# Surrogate-model predictions for known or invented materials

With ML-DFT-r2SCAN, we obtain for BaLa₂ZnS₅ (I4/mcm, No. 140) (300 K) a tunnelling contribution as a percentage of thermal conductivity of 18.2.
Calculations on LaGaRe₂S₂O₈ (P4/nmm, No. 129) (300 K) with ML-r2SCAN+rVV10 yield a tunnelling contribution as a percentage of thermal conductivity of 11.9.
Calculations on ZrNbWN₅ (Pn-3, No. 201) (300 K) with ML-DFT-r2SCAN yield a tunnelling contribution as a percentage of thermal conductivity of 10.7.
Calculations on ordered Mg₀.₅Zn₀.₅Se (I-42d, No. 122) (300 K) with ML-r2SCAN+rVV10 yield a tunnelling contribution as a percentage of thermal conductivity of 1.1.
With ML-DFT-r2SCAN, we obtain for Y₄TiSi₂O₉H₆ (Cmcm, No. 63) (300 K) a tunnelling contribution as a percentage of thermal conductivity of 9.9.
With ML-r2SCAN+U, we obtain for RbYV₂O₇ (P2/c, No. 13) (300 K) a tunnelling contribution as a percentage of thermal conductivity of 32.2.
With ML-DFT-r2SCAN, we obtain for Tl2InTaS5 (Pc) (at 300 K) a tunnelling contribution as a percentage of thermal conductivity of 33.6.
Calculations on Ga₂TiO₅ (Cmc2₁, No. 36) (300 K) with ML-DFT-r2SCAN yield a tunnelling contribution as a percentage of thermal conductivity of 23.9.
With ML-DFT-r2SCAN, we obtain for K3AuSi4 (Pmmn) (at 300 K) a tunnelling contribution as a percentage of thermal conductivity of 13.9.
Calculations on RuW₁₈S₃₅ (P3m1, No. 156) (300 K) with ML-DFT-r2SCAN yield a tunnelling contribution as a percentage of thermal conductivity of 0.9.
Calculations on KBeZn₂(BO₃)₂F (P-31c, No. 163) (300 K) with ML-DFT-r2SCAN yield a tunnelling contribution as a percentage of thermal conductivity of 16.5.
Calculations on CdGa2Se2S2 (R-3m) (at 300 K) with ML-r2SCAN+rVV10 yield a tunnelling contribution as a percentage of thermal conductivity of 1.1.